Machine-learning estimates.

Within ML-r²SCAN+rVV10, C18H19NO2 (P-1, no. 2) is found to have a mh* of 10.1 mₑ.

Within ML-r2SCAN, the Ir–Sc antisite pair in Ga6IrSc2 (Cmmm, no. 65) (charge: 0) is found to have a close anti-site pair energy of 2.23 eV.

NiY2SiO6 (C2/m, no. 12) (evaluated at temperature T = 300 K) was studied in ML-r²SCAN+U, where its κL (isotopically pure) equals 7.4 W/m-K.

NaLiCdSiS4 (I-4) was studied in ML-r2SCAN, where its mean linear CTE at 300 K equals 12.4 ppm/°C.

Within ML-r2SCAN, a dilute Fe solute in Sc (Fm-3m) is found to have a dissolution energy from the elemental solute of 0.67 eV.

the (105) InPd7Sb2 surface (I4/mmm, no. 139) was studied in ML-r2SCAN, where its specific surface energy equals 1.12 J/m².

BiLi6KS6 (R-3m, no. 166) was studied in ML-r2SCAN, where its mh* equals 1.32 mₑ.

Within ML-PBEsol, the (40-3) Ta4Mg2Ac2Se3O10 surface (C2/m, no. 12) is found to have an E_vac − E_VBM of 3.45 eV.